These notes report only estimates from a machine-learned model of what the named methods would give, not calculations or measurements. Some random noise has been added.

Note on the Re-P pair (Re_Si–P_Si) in zinc-blende Si0.5Ge0.5 (an ordered alloy): binding energy (positive if they attract) (between neutral defects) with ML-estimated HSE06 hybrid DFT is 1.31 eV.
The total neutral-cluster binding energy that ML-estimated HSE06 hybrid DFT assigns to a vacancy with two Al and two Te on neighbouring lattice sites in α-Ge is about 5.4 eV.
Density functional theory with ML-estimated r2SCAN+rVV10 puts the interfacial work of separation (both surfaces relaxed, impurity retained by the one that binds it more strongly) for a film of copper (001) on TiSi-terminated Mn5Si3-structured pentatitanium trisilicide (0001) with 6.3e14 atoms/cm² of H at the interface (remark: this method has passed no lab check, and failed one on pairs that react) at 2.6 J m⁻².
ML-estimated r2SCAN meta-GGA | the F interstitial where Sc0.9Hf0.1O1.55 meets silicon (100) (remark: an idealized interface; a learned potential made the glass) | best-site segregation energy | about -1.8 eV
For Li on Sn's site next to interstitial Mn in alpha-SnO (P4/nmm), the E$_b$ for neutral pair from neutral constituents (isolated defects minus complex) at the ML-estimated HSE06 hybrid DFT level of theory is 0.17 eV.
System: the copper (001)-on-ZrO2-terminated cubic perovskite-structured barium zirconate (001) interface carrying B at 2.3 atoms per nm² (remark: this method failed a lab check: a work of adhesion's change between two substrates); functional: ML-estimated r2SCAN+rVV10; relaxed separation work: about 1.6 J m⁻².
For the relaxed separation work (lower of the values for leaving the impurity on the film or on the substrate) of nickel monoaluminide (110)/N-terminated ε-Fe2N-structured ditantalum nitride (-12-11) with 0.88 ML of F between film and substrate (remark: not checked against measurements), ML-estimated r2SCAN meta-GGA yields about 0.4 J m⁻².
The separation energy per unit area (after relaxation, impurity kept on the side that minimizes the energy) for platinum (111) on fluorite-structured strontium fluoride (110) with a sheet density of 4.3e14 Cl atoms per cm² trapped beneath the film (remark: not checked against measurements), according to ML-estimated r2SCAN meta-GGA, is 0.3 J m⁻².
The ML-estimated r2SCAN meta-GGA work of separation (relaxed, with the impurity staying on whichever surface gives the lower energy) for the titanium (0001)/orthorhombic perovskite-structured lanthanum scandate (010) stack with C at a dose of 7.1e14 cm^-2 between the layers (remark: not checked against measurements) is 2.56 J m⁻².
